# Approximate values from a learned model for materials that may not exist (not calculations)

monolayer BiOCl on TiTe2 / ML-r2SCAN+rVV10 / energy per unit area to separate the interface into unrelaxed slabs 0.22 J m⁻²
monolayer MoSSe (Se side down) on Sb(0001) / ML-r2SCAN+rVV10 / energy per unit area to separate the interface into unrelaxed slabs 0.24 J m⁻²
1L-InSe/ZrTe2 / ML-r2SCAN+rVV10 / energy per unit area to separate the interface into unrelaxed slabs 0.26 J m⁻²
1L-antimonene/CoSi2(111) / ML-r2SCAN+rVV10 / energy per unit area to separate the interface into unrelaxed slabs 0.79 J m⁻²
1L-PdSe2/Pt(110) / ML-r2SCAN+rVV10 / energy per unit area to separate the interface into unrelaxed slabs 2.01 J m⁻²
1L-ZrSe2/In(001) / ML-r2SCAN+rVV10 / energy per unit area to separate the interface into unrelaxed slabs 0.50 J m⁻²
1L-WSi2N4/Ag(100) / ML-r2SCAN+rVV10 / energy per unit area to separate the interface into unrelaxed slabs 0.43 J m⁻²
1L-MoSi2N4/Cu(111) / ML-r2SCAN+rVV10 / energy per unit area to separate the interface into unrelaxed slabs 0.44 J m⁻²
1L-α-In2Se3 (tetrahedral In down)/Os(0001) / ML-r2SCAN+rVV10 / energy per unit area to separate the interface into unrelaxed slabs 2.60 J m⁻²
1L-InSe/TiN(110) / ML-r2SCAN+rVV10 / energy per unit area to separate the interface into unrelaxed slabs 2.42 J m⁻²
1L-SnO/Ti(11-20) / ML-r2SCAN+rVV10 / energy per unit area to separate the interface into unrelaxed slabs 3.04 J m⁻²
1L-PtSe2/Tl(0001) / ML-r2SCAN+rVV10 / energy per unit area to separate the interface into unrelaxed slabs 0.59 J m⁻²
1L-SnO/RhTe2 / ML-r2SCAN+rVV10 / energy per unit area to separate the interface into unrelaxed slabs 0.33 J m⁻²
1L-ZrNCl/Os(10-10) / ML-r2SCAN+rVV10 / energy per unit area to separate the interface into unrelaxed slabs 0.46 J m⁻²
1L-GaS/Al(100) / ML-r2SCAN+rVV10 / energy per unit area to separate the interface into unrelaxed slabs 0.27 J m⁻²
1L-WSe2/Pt(100) / ML-r2SCAN+rVV10 / energy per unit area to separate the interface into unrelaxed slabs 1.27 J m⁻²
1L-SnSe2/Zn(0001) / ML-r2SCAN+rVV10 / energy per unit area to separate the interface into unrelaxed slabs 0.65 J m⁻²
monolayer antimonene on IrO2(110) / ML-r2SCAN+rVV10 / energy per unit area to separate the interface into unrelaxed slabs 2.43 J m⁻²
1L-TiS3/Au(111) / ML-r2SCAN+rVV10 / energy per unit area to separate the interface into unrelaxed slabs 0.64 J m⁻²
1L-BiOI/Ti(10-11) / ML-r2SCAN+rVV10 / energy per unit area to separate the interface into unrelaxed slabs 1.37 J m⁻²
1L-GaS/Mo(111) / ML-r2SCAN+rVV10 / energy per unit area to separate the interface into unrelaxed slabs 2.59 J m⁻²
monolayer WS2 on Ru(10-10) / ML-r2SCAN+rVV10 / energy per unit area to separate the interface into unrelaxed slabs 1.57 J m⁻²
1L-GaS/Ta(110) / ML-r2SCAN+rVV10 / energy per unit area to separate the interface into unrelaxed slabs 4.96 J m⁻²
1L-WSSe (Se side down)/Ag(100) / ML-r2SCAN+rVV10 / energy per unit area to separate the interface into unrelaxed slabs 0.66 J m⁻²
1L-MoS2/Pt(111) / ML-r2SCAN+rVV10 / energy per unit area to separate the interface into unrelaxed slabs 1.22 J m⁻²
1L-phosphorene/Ru(10-10) / ML-r2SCAN+rVV10 / energy per unit area to separate the interface into unrelaxed slabs 5.21 J m⁻²
1L-WSSe (S side down)/Ti2CCl2 / ML-r2SCAN+rVV10 / energy per unit area to separate the interface into unrelaxed slabs 0.29 J m⁻²
1L-BiOBr/Bi(01-12) / ML-r2SCAN+rVV10 / energy per unit area to separate the interface into unrelaxed slabs 0.25 J m⁻²
1L-SnS/Tl(10-10) / ML-r2SCAN+rVV10 / energy per unit area to separate the interface into unrelaxed slabs 0.45 J m⁻²
1L-WS2/Cu(110) / ML-r2SCAN+rVV10 / energy per unit area to separate the interface into unrelaxed slabs 0.97 J m⁻²
1L-InSe/ZrSiS / ML-r2SCAN+rVV10 / energy per unit area to separate the interface into unrelaxed slabs 0.30 J m⁻²
monolayer TiS3 on Sn(100) / ML-r2SCAN+rVV10 / energy per unit area to separate the interface into unrelaxed slabs 0.43 J m⁻²